Estimates, from a fitted model

For each compound: ML-estimated cell parameter a [angstroms]; ML-estimated shear modulus μ [GPa]; ML-estimated thermal conductivity [W/(m K)]; ML-estimated nanoindentation hardness [GPa]; ML-estimated compression modulus [GPa]
W2Cr2AlGa3 (space group P63/mmc), 4.150 88 5.3 5.2 176
Rh3Se (space group Pm-3m), 4.729 63 11.3 3.21 188
hexagonal In-Pr-Zn compound InPrZn (space group P6$_{3}$/mmc), 4.689 40.1 12.6 3.12 60
cubic ZrMgPdGe (zirconium magnesium palladium germanide) (space group F$\bar{4}$3m), 7.96 52 10.4 5.3 113
Eu2Au5F21 (space group P41212), 8.15 12.1 1.25 2.33 27.1
trigonal Al$_{4}$HfC$_{4}$ (aluminum hafnium carbide) (space group P$\bar{3}$m1), 3.306 121 9.9 11.8 179
tetragonal NaBiW$_{2}$S$_{8}$ (sodium bismuth tungsten sulfide) (space group I4$_{1}$/a), 7.01 13.9 0.96 1.78 34.4
cubic Li$_{3}$SeI (space group Pm$\bar{3}$m), 4.832 18.6 1.53 0.95 27.5
tetragonal CeMnNi$_{8}$Ge$_{4}$ (cerium manganese nickel germanide) (space group I4/mcm), 8.48 61 5.3 6.1 148
tetragonal Mo$_{5}$GeB$_{2}$ (space group I4/mcm), 6.180 139 21.8 15.9 272
KCl0.96Br0.04 (space group Fm-3m), 6.70 9.2 4.46 0.091 18.0
hexagonal Cr$_{2}$Co$_{2}$FeC$_{3}$ (chromium cobalt iron carbide) (space group P6$_{3}$/mmc), 3.637 113 9.2 9.6 252
CsNa2P (space group Fm-3m), 7.89 9.1 0.98 1.22 22.4
SrBPF10 (space group P-62m), 9.10 12.4 1.28 2.05 24.9
cubic TlP (thallium phosphide) (space group Pm$\bar{3}$m), 4.832 24.0 11.7 2.02 51
Cs2NaZnF6 (space group R-3m), 7.57 13.4 1.02 2.11 32.0
cubic Gd-Cu-Ga compound Gd$_{4}$CuGa$_{12}$ (space group Im$\bar{3}$m), 8.18 51 19.5 4.28 80
cubic Sr-Cu compound SrCu$_{13}$ (space group Fm$\bar{3}$c), 8.85 45.3 100 4.72 114
Mn5Si0.02P0.98B2 (space group I4/mcm), 5.449 120 12.3 12.6 177
tetragonal TlAgGeSe$_{2}$ (space group I4/mmm), 6.56 14.6 0.497 1.22 33.5
CsTbSe2 (space group R-3m), 4.252 22.9 1.63 1.66 38.7
rhombohedral K$_{1.21}$Rb$_{1.79}$Sb$_{2}$Au$_{3}$ (space group R$\bar{3}$m), 6.36 9.9 0.70 1.16 21.5
hexagonal YAlGe$_{5}$Au$_{6}$ (space group P6/mmm), 6.66 23.9 12.7 3.41 112
tetragonal BaPt$_{3}$P (barium platinum phosphide) (space group I4$_{1}$md), 5.773 46.3 10.5 4.65 119
rhombohedral PrHO$_{2}$ (space group R$\bar{3}$m), 4.427 37.0 3.01 4.92 89
KBaF3 (space group I4/mcm), 5.530 19.6 2.33 0.74 40.3
hexagonal Na$_{2.55}$Se$_{0.45}$Ca$_{3}$AlSb$_{4}$ (space group P6$_{3}$mc), 9.37 18.2 1.04 2.65 33.5
BaInLiP2 (space group I4/mmm), 4.422 34.0 2.67 4.28 48.0
rhombohedral In$_{2}$Si$_{6}$S$_{9}$O$_{24}$ (space group R$\bar{3}$), 11.84 21.9 2.44 4.91 29.1
hexagonal Si$_{3}$Ru$_{2}$O$_{9}$ (space group P6$_{3}$/m), 7.08 46.2 6.7 12.3 68
tetragonal YbRu$_{2}$Si$_{2}$ (ytterbium ruthenium silicide) (space group I4/mmm), 4.112 68 17.5 8.6 151
CeNi8CuSi4 (space group I4/mcm), 8.63 76 10.5 8.2 166